# Values estimated by a neural network for possibly hypothetical materials (not first-principles results)

crystal; space group; method; ideal solar conversion efficiency of a 0.5 micron thick PV cell without phonon-assisted absorption [%]
cesium thallium cerium selenide Cs3TlCe2Se6; C2/m; ML-r²SCAN+rVV10 shifted to the HSE06 gap; 24.8
Ba2Cu2SeSCl2; Cc; ML-r²SCAN shifted to the HSE06 gap; 7.2
zinc tin oxide Zn3Sn2O7; Cmc2_1; ML-r²SCAN shifted to the HSE06 gap + SOC; 5.2
RbNa5Ge2IBr9; Imm2; ML-r²SCAN+rVV10 shifted to the HSE06 gap; 10.3
C14H20N6CuS4; P-1; ML-r²SCAN+rVV10 shifted to the HSE06 gap; 7.3
francium thallium copper bromide FrTlCuBr4; P2_1/m; ML-r²SCAN+U+rVV10 shifted to the HSE06 gap; 26.5
Rb4I2BrCl; P-1; ML-r²SCAN+rVV10 shifted to the HSE06 gap; 0.0
Al2WO4(SiO3)2; Pnma; ML-r²SCAN shifted to the HSE06 gap; 0.1
titanium tungsten nitride Ti3WN6; Cmc2_1; ML-r²SCAN shifted to the HSE06 gap; 14.2
SbNIBr3; I2_13; ML-r²SCAN+U+rVV10 shifted to the HSE06 gap; 5.7
CsCrGeSe3; P2_1/m; ML-r²SCAN+rVV10 shifted to the HSE06 gap; 24.3
RaAu(BO3)F2; P6_3/m; ML-r²SCAN shifted to the HSE06 gap; 0.0
C20H22CuCl4O8; P-1; ML-r²SCAN+rVV10 shifted to the HSE06 gap; 0.9
AcTeBr; Pnma; ML-r²SCAN+rVV10 shifted to the HSE06 gap; 8.6
Cs6ZnCd2P3H3; P-1; ML-r²SCAN+rVV10 shifted to the HSE06 gap; 14.1
TmInSn2O7; Imma; ML-r²SCAN shifted to the HSE06 gap + SOC; 1.2
Ca3GeO4Cl2; P2_1/c; ML-r²SCAN shifted to the HSE06 gap; 0.0
C10H10O2S2; C2/c; ML-r²SCAN+rVV10 shifted to the HSE06 gap; 0.0
scandium aluminum selenide Sc3AlSe6; Cmc2_1; ML-r²SCAN+rVV10 shifted to the HSE06 gap; 12.8
K2LiYCl6; P21; ML-r²SCAN+rVV10 shifted to the HSE06 gap; 0.0
potassium thallium fluoride KTl2F7; Cmmm; ML-r²SCAN shifted to the HSE06 gap + SOC; 0.3
AgCdRhF6; P42nm; ML-r²SCAN shifted to the HSE06 gap; 1.8
dilithium selenide; Pnma; ML-r²SCAN shifted to the HSE06 gap; 0.1
lanthanum uranium iodide LaUI6; P-6; ML-r²SCAN+U shifted to the HSE06 gap; 11.2